These calculated values have been blurred a little, so none is exact

monoclinic hafnium dioxide [P2₁/c, no. 14], Si_Hf–Zr_Hf
functional: approximate HSE
binding energy Eb for Si_Hf× + Zr_Hf× ⇌ (Si_Hf–Zr_Hf)× (> 0 is attractive): -0.25 eV

monoclinic zirconium oxide, Hf_Zr–Mg_Zr
functional: approximate HSE
binding energy Eb for neutral defects (> 0 is attractive): -0.11 eV

MgO [Fm-3m], Li on Mg's site next to a vacancy of Mg
functional: approximate HSE
binding energy Eb for Li_Mg′ + V_Mg× ⇌ (Li_Mg–V_Mg)′ (> 0 is attractive): 0.64 eV

wurtzite aluminium nitride [P6₃mc, no. 186], Li_Al–Sc_Al
functional: approximate HSE
binding energy Eb for Li_Al′′ + Sc_Al× ⇌ (Li_Al–Sc_Al)′′ (> 0 is attractive): 0.13 eV

β-gallia [C2/m, no. 12], C_O–Ti_Ga
functional: approximate HSE
remark: the host may rearrange around C_O–Ti_Ga(+5); C_O–Ti_Ga(+5) may not be converged
transition level (+3/+5) above Ev: 2 eV

zinc-blende gallium(III) arsenide, Alᵢ diffusion, 1+ charge state
functional: approximate r²SCAN
migration energy (Em) for three-dimensional transport: 1.77 eV

low quartz (silicon dioxide), V_Si–Liᵢ
functional: approximate HSE
remark: the host may rearrange around v_Si–Li_i(-1)
binding energy Eb for Fermi energy at mid-gap (> 0 is attractive): 3.15 eV

3C-SiC [F-43m], O on C's site next to O on C's site
functional: approximate HSE
transition level (+2/+4) above Ev: 0.59 eV

rutile (titania), Nb_Ti–V_O
functional: approximate HSE
remark: sensitive to the host's soft mode
binding energy Eb for Fermi level at the host's own trapped electron's level (> 0 is attractive): 0.04 eV

cubic diamond (carbon), Al_C defect
functional: approximate HSE
donor level (0/+1) below Ec: 5.28 eV

h-boron nitride, C_B–Hᵢ
functional: approximate HSE
binding energy Eb for C_B• + Hᵢ′ ⇌ (C_B–Hᵢ)× (> 0 is attractive): 2.33 eV

α-Al2O3 [R-3c], Ge on Al's site next to interstitial O
functional: approximate HSE
transition level (−3/−1) above Ev: 5.94 eV

ordered Hf₀.₅Zr₀.₅O₂ [Pc, no. 7], Sr_Hf–V_O, an ordered alloy
functional: approximate HSE
binding energy Eb for Sr_Hf′′ + V_O•• ⇌ (Sr_Hf–V_O)× (> 0 is attractive): 1.73 eV

hafnium orthosilicate (HfSiO₄) [I4₁/amd, no. 141], Al_Si–Ti_Hf
functional: approximate HSE
binding energy Eb for Al_Si• + Ti_Hf• ⇌ (Al_Si–Ti_Hf)•• (> 0 is attractive): 0.43 eV

ZrSiO4 [I41/amd], Fe migration by the interstitial mechanism, zircon-type, charge +3, unpaired electrons: 5
functional: approximate HSE
migration barrier height along [0 0 1]: 0.32 eV

α-quartz germanium oxide, Gaᵢ diffusion, 1+ charge state
functional: approximate HSE
remark: The lowest form's or the saddle's largest moves, in the smaller cell and then in HSE06, add up to over 0.8 Å, so HSE06's value is less sure
migration barrier height along [0 0 1]: 1.04 eV

indium gallium zinc oxide (InGaZnO₄) [P2/m, no. 10], Al_Ga–Mg_Zn, an ordered alloy
functional: approximate HSE
binding energy Eb for Fermi energy at the valence band edge (> 0 is attractive): -0.45 eV

fcc nickel, vacancy-mediated palladium diffusion on the nickel sublattice
functional: approximate r²SCAN
migration energy (Em) for three-dimensional transport: 0.9 eV

diamond cubic elemental silicon [Fd3̄m, no. 227], C_Si–S_Si
functional: approximate HSE
binding energy Eb for C_Si× + S_Si• ⇌ (C_Si–S_Si)• (> 0 is attractive): 0.32 eV

GaN [P63mc], In migration by the vacancy mechanism, wurtzite, on Ga's site, paired with a vacancy of Ga, charge -3
functional: approximate HSE
migration barrier in the (0 0 1) plane: 2.22 eV